# Predictions of a model fitted to DFT for real and hypothetical materials (not simulated directly)

Ba<sub>2</sub>PbO<sub>4</sub> in I4/mmm, tetragonal, substitutional vanadium on the Pb site by an ML model of the study of a defect (r²SCAN, against HSE06's band edges, with one trapped carrier's self-interaction removed) (remark: further charges may be stable) → defect formation enthalpy at mid-gap E<sub>F</sub> under the growth conditions most favourable to the defect 0.25 eV
(1 0 0) Sc<sub>3</sub>CdP surface in Pm-3m, cubic by ML-DFT (r2SCAN) → surface energy σ 1.16 J m⁻²
BiYMo<sub>2</sub>O<sub>8</sub> in I-4, tetragonal by ML-r²SCAN+U → m<sub>e</sub>* 2.61 m_0
Fe-B-Ta glass (15 at.% B and 9 at.% Ta, balance Fe) by ML-DFT (r2SCAN) (remark: a learned potential made the glass; the modulus is about 15% above a fully relaxed glass's) → modulus of elasticity in tension 164 GPa